Calculated results with some random noise added

approximate HSE06 predicts that a complex of Au on the Si site and interstitial C in diamond cubic Si (Fd-3m) (remark: Au_Si–C_i(+1) can rearrange into a lower defect; Au_Si–C_i can rearrange into a lower defect) has a binding energy (attraction positive) for Au_Si(0) + C_i(+1) → Au_Si–C_i(+1) of 1.77 eV. approximate r2SCAN predicts that mobile interstitial C in charge state +2 in BN (F-43m) (zinc-blende) has a kinetic barrier to long-range diffusion (in all three dimensions) of 1.67 eV. approximate HSE06 predicts that a N atom at an interstitial site beside Fe replacing a Ga atom in hexagonal GaN has a fixed-charge binding energy for Fe_Ga(0) + N_i(-1) → Fe_Ga–N_i(-1) of 1.1 eV. approximate HSE06 gives substitutional La on the Hf site as a nearest neighbour of the H_i defect in Hf0.5Zr0.5O2 in hafnia's polar orthorhombic form, with Hf and Zr in alternate (001) planes an equilibrium binding energy at the conduction band's bottom of 0.52 eV. approximate HSE06 predicts that a complex of C in place of one O atom and a C atom occupying an O site in α-Al2O3 (remark: C_O–C_O(+8) may not be converged; the host may rearrange around C_O–C_O(+8); C_O(+4) may not be converged; a level of C_O–C_O may be missing) has a binding energy associated with C_O(+4) + C_O(+4) → C_O–C_O(+8) of -2.58 eV. approximate HSE06 predicts that N in place of one O atom paired with an In vacancy in InGaZnO4 (P2/m) (an ordered alloy) (remark: N_O–v_In(+4) may not be converged; N_O–v_In(+2) may not be converged) has a transition level above valence band (+4/+2) of 1.4 eV. approximate HSE06 gives N at an O site paired with a missing O atom in hafnon, HfSiO4 a transition level above valence band (+2/+1) of 2.11 eV. approximate r2SCAN predicts that Sb in interstitial configuration carrying total charge +3 in wurtzite ZnO (remark: In r2SCAN a form with the displaced host atom further from the guest, or the host further rearranged, lies up to 0.3 eV below the lowest compact form) has a migration energy (within the (0 0 1) plane) of 0.72 eV. approximate HSE06 predicts that a Si atom occupying a Zr site paired with a missing O atom in monoclinic ZrO2 (P21/c) has a fixed-charge binding energy (q = +2) of 1.38 eV. approximate HSE06 gives a F interstitial beside B substituting for C in 4H-SiC a stabilization energy of the pair in B_C(-1) + F_i(-1) → B_C–F_i(-2) of -0.82 eV. approximate HSE06 gives aluminum replacing an yttrium atom next to an oxygen interstitial in cubic Y2O3 (Ia-3) a pair binding energy at total charge +2 of 1.36 eV. approximate HSE06 gives substitutional Al on the Si site immediately neighbouring Al substituting for Si in orthorhombic Si2N2O a transition level for 0/-1 relative to the VBM of 0.74 eV. approximate r2SCAN gives the +2 state of interstitial Ta in Si3N4 (β-phase, unpaired electrons: 3) a diffusion barrier (along [0 0 1]) of 2.38 eV. approximate HSE06 predicts that diffusing H interstitials [+1] in SiGe, ordered as zinc blende (the real alloy is random) has a migration energy (in all three dimensions) of 0.72 eV. approximate r2SCAN predicts that Hf_Y + V_Y complex in charge state -2 in YOF (R-3m) (rhombohedral) has a hopping barrier for long-range diffusion (within the (0 0 1) plane) of 3.02 eV. approximate r2SCAN gives interstitial F diffusion in MgO (Fm-3m) (rock-salt, charge +1) (remark: At the highest saddle the closed shell isn't the lowest electronic state) a hopping barrier for long-range diffusion (in all three dimensions) of 2.52 eV. approximate HSE06 predicts that the Al_Ti-N_O complex in anatase TiO2 (I41/amd) (remark: Al_Ti–N_O(+6) may not be converged) has a +6/+4 level, VBM-referenced of 1.4 eV. approximate HSE06 gives a nearest-neighbor pair of substitutional yttrium on the lanthanum sublattice and substitutional aluminum on the lanthanum sublattice in hexagonal La2O3 a binding energy (attraction positive) for Al_La(0) + Y_La(0) → Al_La–Y_La(0) of 0.13 eV. approximate HSE06 gives the nearest-neighbour configuration of C substituting for N and substitutional Sc on the Al site in wurtzite AlN a ε(0/-1) referenced to the valence band edge of 2.76 eV. approximate HSE06 gives a missing P atom in zinc-blende GaP (remark: v_P can rearrange into a lower defect) a +3/+1 level, VBM-referenced of 0.3 eV. approximate HSE06 gives Ga on As's site next to Te on As's site in zinc-blende GaAs a fixed-charge binding energy (q = +1) of 0.35 eV. approximate HSE06 predicts that substitutional In on the Hf sublattice paired with a Ta atom occupying a Hf site in monoclinic HfO2 (P21/c) has a 0/-1 level relative to the VBM of 5.54 eV. approximate r2SCAN gives Ni-site In with an adjacent Ni vacancy in fluorite-type NiSi2 (remark: In r2SCAN the search met a form with two or more host atoms on other elements' sites, 3.3 eV under the path's top) a rate-limiting migration barrier (in all three dimensions) of 4.09 eV. approximate HSE06 gives the As vacancy in cubic AlAs a thermodynamic +1/-1 level above the valence band of 1.21 eV. approximate HSE06 gives gallium replacing an indium atom paired with a zinc atom occupying an indium site in c-In2O3 a 0/-1 thermodynamic level (from VBM) of 0.55 eV. approximate HSE06 gives Cl occupying one S site with Cl on the S sublattice as its nearest neighbour in zinc-blende ZnS a binding energy (positive if they attract) (Fermi level at mid-gap) of -0.58 eV. approximate HSE06 predicts that Sn occupying one Si site in the first coordination shell of the V_Si defect in α-quartz SiO2 (remark: Sn_Si–v_Si(-4) may not be converged; Sn_Si–v_Si can rearrange into a lower defect; v_Si(-4) may not be converged) has a binding energy of the -4 complex of 2.04 eV. approximate HSE06 predicts that the N_O-N_O pair in rutile GeO2 (remark: the host may rearrange around N_O–N_O(+4); the host may rearrange around N_O(+4)) has an energy lowering upon pairing, N_O(0) + N_O(+4) → N_O–N_O(+4) of 3.34 eV. approximate HSE06 predicts that a nearest-neighbor pair of a hydrogen atom at an interstitial site and a hydrogen interstitial in zinc-blende ZnSe has an equilibrium binding energy at mid-gap of 1.44 eV. approximate r2SCAN predicts that Mo atom at an interstitial site with charge 0 in BAs (F-43m) (zinc-blende) (remark: In r2SCAN the search met a form with two or more host atoms on other elements' sites, 2.7 eV under the path's top) has a diffusion barrier (in all three dimensions) of 3.84 eV. approximate r2SCAN predicts that migration of interstitial S in InP (F-43m) (zinc-blende, charge 0) has a diffusion barrier (in all three dimensions) of 0.62 eV. approximate HSE06 predicts that a vacancy of S next to a vacancy of S in 2H-MoS2 (P63/mmc) (remark: v_S–v_S(-3) has its parts in two layers; v_S–v_S(-4) has its parts in two layers; v_S–v_S(-4) may not be converged; at or just beyond a band edge in HSE06) has a -3/-4 level, VBM-referenced of 1.46 eV.